Surrogate-model predictions

Crystal & Symmetry & Case & Functional & Result \\
\hline
monoclinic hafnium oxide & - & pair made of tungsten replacing hafnium and an iron interstitial & ML-predicted HSE06 & binding energy (positive if they attract) (W_Hf(+2) + Fe_i(+3) → W_Hf–Fe_i(+5)) -1.17 eV \\
alpha-alumina & R-3c, #167 & pair made of a chlorine interstitial and a potassium interstitial & ML-predicted HSE06 & binding energy (positive if they attract) (Cl_i(-1) + K_i(+1) → Cl_i–K_i(0)) 0.92 eV \\
4H-SiC & P63mc & Ga on Si's site next to interstitial Co & ML-estimated HSE06 & binding energy (positive if they attract) (Fermi level at mid-gap) 0.75 eV \\
diamond cubic Si & Fd-3m & Al on Si's site next to Zn on Si's site & ML-HSE06 & binding energy (positive if they attract) (Al_Si(-1) + Zn_Si(+1) → Al_Si–Zn_Si(0)) 1.16 eV \\